Approximate values from a learned model for real and hypothetical materials (not calculations).

crystal & space group & case & method & result \\
\hline
Bi$_3$Pt & Pnma, No. 62 & - & ML-r²SCAN+rVV10 & Debye temperature (Θ$_D$) 124 K \\
Mo$_5$W$_4$Sc & P4/mmm, No. 123 & - & ML-r2SCAN & single-crystal elastic constant C11 451 GPa \\
Ba$_5$Re$_3$Si$_9$Sn$_2$P$_{15}$ & P-1, No. 2 & 300 K & ML-r²SCAN+rVV10 & lattice thermal conductivity of a polycrystal with 100 nm grains 1.33 W/m-K \\
Zn$_2$Br$_5$ & C2/c, No. 15 & - & ML-r²SCAN shifted to the HSE06 gap & Δn at 589 nm 0.205 \\